{"formula": "Au(001)/rhombohedral trifluoride-structured AlF3(11−20) interface", "xc": "ML-r2SCAN+rVV10", "remark": "this method failed a lab check", "work of separation [J/m²]": 0.26}
{"formula": "Y3Ni4(10-11) surface", "sg": "R-3, no. 148", "xc": "ML-r2SCAN+rVV10", "surface energy [J/m²]": 1.55}
{"formula": "CaCo2O3", "sg": "P3m1, no. 156", "case": "temperature: 300", "xc": "ML-DFT (r2SCAN)", "mean lattice thermal conductivity with one isotope of each element at 300 K by the Boltzmann equation in r2SCAN [W/(m K)]": 9.2}
{"formula": "Cs2AgBiCl6", "sg": "Fm-3m, no. 225", "xc": "ML-r2SCAN+D4", "static permittivity": 10.4}
{"formula": "Ac8Zr4Re12O41", "sg": "P21", "case": "(111) surface", "xc": "ML-DFT (r2SCAN)", "surface energy [J/m²]": 1.37}
{"formula": "KYCu2O4", "sg": "P4/mmm, no. 123", "xc": "ML-r2SCAN+U", "shear modulus [GPa]": 60}
{"formula": "La3TlGe4Te3S12", "sg": "I4132", "xc": "ML-r2SCAN+rVV10", "shear modulus [GPa]": 15.6}
{"formula": "C17H15NS", "sg": "P21, no. 4", "xc": "ML-DFT (r2SCAN)", "mean electron mass [electron masses]": 5.9}
{"formula": "CoCuIn2S4", "sg": "I-42m, no. 121", "case": "Co_Cu defect, growth conditions giving the lowest defect formation energy", "xc": "ML-r2SCAN with HSE06 band edges", "remark": "further charges may be stable", "formation energy with Fermi level in mid gap [eV]": 0.07}
{"formula": "FeBi2O4", "sg": "P42/mbc, no. 135", "xc": "ML-r2SCAN+U and HSE06", "static permittivity": 15.3}
{"formula": "CuAl2SbO6", "sg": "Pnnm", "case": "at 300 K", "xc": "ML-r2SCAN+rVV10", "isotopically pure lattice thermal conductivity [W/(m K)]": 6.8}
{"formula": "Cu alloyed with Rh (T = 550 K)", "xc": "ML-DFT (r2SCAN)", "free energy of segregation to grain boundaries [eV]": -0.13}
{"formula": "CaHfTe3", "sg": "Fm-3", "xc": "ML-DFT (r2SCAN)", "hole mass [m_e]": 0.40}
{"formula": "IrS2", "sg": "Pnma", "case": "Se on S's site", "xc": "ML-hybrid DFT (HSE06)", "remark": "further charges may be stable", "transition level above valence band (0/-1) [eV]": 1.18}
{"formula": "AuAlS2", "sg": "P-4m2, no. 115", "case": "Al_Au defect, growth conditions giving the lowest defect formation energy", "xc": "ML-r2SCAN with HSE06 band edges", "remark": "further charges may be stable", "formation energy with Fermi level in mid gap [eV]": 1.81}
{"formula": "VIr5NO5(10-12) surface", "sg": "P-3m1, no. 164", "xc": "ML-RPBE", "adsorption energy of C by RPBE [eV]": 1.94}
{"formula": "Ge4SiO4Te2S4", "sg": "I-4, no. 82", "xc": "ML-r2SCANh", "energy of formation [eV per atom]": -1.09}
{"formula": "ScP(10-10) surface", "sg": "P63/mmc, no. 194", "xc": "an ML model of the study of adsorption in HSE06+D4 (starting from r2SCAN's structures)", "adsorption energy of O by HSE06+D4 [eV]": -0.47}
{"formula": "Ag2ZnGa6", "sg": "C2/m, no. 12", "xc": "ML-DFT (r2SCAN)", "estimated band gap [eV]": 0.00}
{"formula": "Hf4P2BiS", "sg": "P-6m2, no. 187", "xc": "ML-DFT (r2SCAN)", "plasma frequency [eV]": 3.46}
{"formula": "Cs2TaF7(213) surface", "sg": "I212121, no. 24", "xc": "ML-DFT (r2SCAN)", "ionization potential [eV]": 8.08}
{"formula": "a-Ge48Sn43Te9", "xc": "ML-r2SCAN with HSE06's shift", "remark": "a learned potential made the glass; this method failed a lab check", "estimated Tauc gap [eV]": 0.27}
{"formula": "BiHgO2Br", "sg": "P21/m", "xc": "ML-r2SCAN+rVV10", "mean electron mass [electron masses]": 0.53}
{"formula": "Ta6CoB2", "sg": "P-62m, no. 189", "xc": "ML-DFT (r2SCAN)", "bulk modulus [GPa]": 248}
{"formula": "Zr2RhCo3", "sg": "P63/mmc", "case": "(11-22) surface", "xc": "ML-DFT (r2SCAN)", "work function [eV]": 3.97}
{"formula": "RbAu2F7(100) surface", "sg": "C2/c, no. 15", "case": "from the bulk band edges", "xc": "ML-hybrid DFT (HSE06)", "ionization potential [eV]": 9.23}
{"formula": "Ga2Te3", "sg": "Cc", "case": "temperature: 300", "xc": "ML-r2SCAN+rVV10", "mean lattice thermal conductivity with one isotope of each element at 300 K by the Boltzmann equation in r2SCAN [W/(m K)]": 3.3}
{"formula": "a-Te53Sb25S22", "xc": "ML-r2SCAN+rVV10", "remark": "a learned potential made the glass", "density [g/cm³]": 5.30}
{"formula": "monolayer SnO on Sc(0001)", "xc": "ML-r2SCAN+rVV10 with HSE06 band edges", "remark": "this method failed a lab check", "electron barrier [eV]": 1.61}
{"formula": "SrCaZr4O10", "sg": "C2/c, no. 15", "xc": "ML-DFT (r2SCAN)", "mean lattice thermal conductivity with one isotope of each element at 300 K by the Boltzmann equation in r2SCAN [W/(m K)]": 3.12}
{"formula": "La2Mn2O7", "sg": "Fd-3m", "case": "Mn and La on each other's sites, charge: 0", "xc": "ML-r2SCAN+U", "energy to exchange two nearby atoms [eV]": 4.29}
{"formula": "La2AlO4", "sg": "Fd-3m, no. 227", "xc": "ML-DFT (r2SCAN)", "energy of formation [eV per atom]": -3.21}